Estimates from a network trained on simulations for materials that may not exist (not simulated directly).

Calculations on the CdS–In0.25Al0.25Ga0.5As heterointerface, pseudomorphic on GaSb(110) with ML-HSE06 with spin–orbit coupling yield a predicted bandgap of CdS of 1.73 eV.
With ML-HSE06 with spin–orbit coupling, we obtain for the Ge1−xSnx (x = 0.125)–Si1−xGex (x = 0.65625) heterointerface, pseudomorphic on GaAs(001) a predicted bandgap of Ge0.875Sn0.125 of 0.316 eV.
With ML-HSE06 with spin–orbit coupling, we obtain for the In0.0625Ga0.9375As0.5625Sb0.4375–AlSb heterointerface, pseudomorphic on GaSb(001) a predicted bandgap of In0.0625Ga0.9375As0.5625Sb0.4375 of 0.262 eV.
With ML-HSE06 with spin–orbit coupling, we obtain for the In0.3125Al0.1875Ga0.5As0.625P0.375–AlP heterointerface, pseudomorphic on InP(001) a predicted bandgap of In0.3125Al0.1875Ga0.5As0.625P0.375 of 1.18 eV.
Calculations on the ZnxCd1−xSe (x = 0.0625)–GaAs1−xSbx (x = 0.4375) heterointerface, pseudomorphic on InP(001) with ML-HSE06 with spin–orbit coupling yield a predicted bandgap of Zn0.0625Cd0.9375Se of 1.34 eV.
Calculations on the ZnS1−xSex (x = 0.25)–InxAl1−xP (x = 0.375) heterointerface, pseudomorphic on Ge(110) with ML-HSE06 with spin–orbit coupling yield a predicted bandgap of ZnS0.75Se0.25 of 2.45 eV.
With ML-HSE06 with spin–orbit coupling, we obtain for In0.1875Ga0.8125As0.75P0.25/AlAs0.875Sb0.125 on InP(001) a predicted bandgap of In0.1875Ga0.8125As0.75P0.25 of 0.78 eV.
Calculations on the InxGa1−xP (x = 0.6875)–ZnSe heterointerface, pseudomorphic on In0.25Ga0.75As(001) with ML-HSE06 with spin–orbit coupling yield a predicted bandgap of In0.6875Ga0.3125P of 1.61 eV.
With ML-HSE06 with spin–orbit coupling, we obtain for AlAs/In0.5Al0.375Ga0.125P on GaAs(110) a predicted bandgap of AlAs of 1.95 eV.
With ML-HSE06 with spin–orbit coupling, we obtain for Zn0.625Cd0.375Se/Al0.5625Ga0.4375As on InP(001) a predicted bandgap of Zn0.625Cd0.375Se of 1.79 eV.
With ML-HSE06 with spin–orbit coupling, we obtain for Ge/Si0.96875Sn0.03125 on GaP(001) a predicted bandgap of Ge of 0.60 eV.
Calculations on the In0.1875Al0.125Ga0.6875As–GaAs heterointerface, pseudomorphic on GaAs(110) with ML-HSE06 with spin–orbit coupling yield a predicted bandgap of In0.1875Al0.125Ga0.6875As of 1.25 eV.